Calculated results with some random noise added

* monoclinic HfO2 (space group P21/c), Ba on Hf's site next to Sr on Hf's site: approximate DFT-HSE06 (remark: the host may rearrange around Ba_Hf–Sr_Hf(0)) charge-state transition level (0/2-) referenced to the VBM 1.33 eV